Surrogate-model predictions

Mg(0001) on a C49-type TiSi2(001) substrate | surrogate r²SCAN+rVV10 (remark: this method has passed no lab check, and failed one on pairs that react) | W_sep 1.79 J/m2
YbIn(110) on top of ZrC(100) | surrogate r²SCAN+rVV10 | W_sep 1.94 J/m2
AcH2(111) on top of Nb3Te4(10-10) | surrogate r²SCAN+rVV10 | W_sep 1.31 J/m2
InI(001) on top of SnS2(0001) | surrogate r²SCAN+rVV10 | W_sep 0.26 J/m2
Fm-3m CoSi2(110) on P42/mnm SnO2(110) | surrogate r²SCAN+rVV10 (remark: this method failed a lab check: work of separation) | W_sep 2.1 J/m2
P42/mnm MoO2(101) on Cmcm Hf3AlN(001) | surrogate r²SCAN+rVV10 | W_sep 3.33 J/m2
TaC(100) on top of NaCl(100) | surrogate r²SCAN+rVV10 (remark: this method failed a lab check: work of separation) | W_sep 0.42 J/m2
CuAl2(211) on top of TiW(110) [bcc (110)] | surrogate r²SCAN+rVV10 | W_sep 3.71 J/m2
Nb(110) on a Ta3N5(110) substrate | surrogate r²SCAN+rVV10 (remark: this method failed its lab check) | W_sep 2.96 J/m2
Ta(111) on top of Zn3Mo2O9(001) | surrogate r²SCAN+rVV10 (remark: this method failed a lab check: work of separation) | W_sep 3.05 J/m2
Rh(111) on a Mo2C(101) substrate | surrogate r²SCAN+rVV10 (remark: this method has passed no lab check, and failed one on pairs that react) | W_sep 4.53 J/m2
LiTl(110) on top of monoclinic HfZrO4(001) [ferroelectric hafnia (100)] | surrogate r²SCAN+rVV10 (remark: this method failed a lab check: work of separation) | W_sep 1.04 J/m2
IrSi(011) on top of GaP(100) | surrogate r²SCAN+rVV10 (remark: this method failed a lab check: work of separation) | W_sep 2.04 J/m2
Bi2TeO6(010) on top of Si3Ge(110) [diamond structure (100)] | surrogate r²SCAN+rVV10 | W_sep 3.06 J/m2
Fddd TiSi2(111) on I4/mcm Ta5Ge3(110) | surrogate r²SCAN+rVV10 | W_sep 3.81 J/m2
NaNO3(10-11) on top of cubic C(110) | surrogate r²SCAN+rVV10 | W_sep 0.36 J/m2